Values estimated by a neural network for known or invented materials (not calculations):

Formula; Symmetry; System; Theory; Remark; Result
bilayer TlSiTe3; -; -; ML-r2SCAN+rVV10; this method failed a lab check; work of separation 0.307 J m⁻²
Al0.6875Ga0.3125As/In0.4375Ga0.5625P on GaAs(001); -; -; ML-HSE06 + SOC; this method failed a lab check; valence band offset of Al0.6875Ga0.3125As with respect to In0.4375Ga0.5625P 0.09 eV
NiO3Sn; Pnma, no. 62; -; ML-r2SCAN+rVV10; -; modulus of rigidity (G) 91 GPa
a-Al0.61Ba0.24Si0.09Sr0.06O1.4; -; -; ML-r2SCAN with HSE06's shift; "a learned potential made the glass; this method failed a lab check"; estimated Eg (Tauc) 5.54 eV
Cu2HgOS3Si; Cm, no. 8; -; ML-r²SCAN; -; high-frequency dielectric constant ε∞ (r2SCAN) 7.86
(100) LaO3Tl surface; Pnma, no. 62; from the bulk band edges; ML-HSE06; -; VBM depth below vacuum 6.36 eV
Ga3RuTi4; P4/mmm, no. 123; -; ML-r²SCAN; -; incompressibility 142 GPa
(103) In4SnTe8 surface; P-4, no. 81; -; ML-r2SCAN+rVV10; -; γ_surf 0.46 J m⁻²
O14P4Sn3; P-1, no. 2; neutral O monovacancy, oxygen-rich environment; ML-r²SCAN; -; E_form 3.82 eV
(013) Nd3O7 surface; Immm, no. 71; -; ML-r2SCAN+rVV10; -; γ_surf 0.79 J m⁻²
Bi3Hf4In8Pd12Sr3; P-6m2, no. 187; -; ML-r²SCAN; -; plasma energy 2.74 eV
(311) GaN8Ti7 surface; Fm-3m, no. 225; -; ML-r²SCAN; -; γ_surf 2.01 J m⁻²
graphite/monolayer BiOI contact; -; -; ML-r2SCAN+rVV10 with HSE06 band edges; this method failed a lab check; n-type Schottky barrier -0.15 eV
(011) Ca5Ge2N6 surface; P2/m, no. 10; -; ML-r²SCAN; -; γ_surf 1.03 J m⁻²
Os3Ga2Sb5; I-43m; -; ML-r2SCAN, quasi-harmonic to first order; -; mean linear thermal expansion coefficient at 300 K from r2SCAN 7.2 ppm/°C
amorphous silicon aluminum oxynitride (Al/(Si+Al) = 0.41, N/(N+O) = 0.58); -; -; ML-r²SCAN; a learned potential made the glass; ε(0) 8.3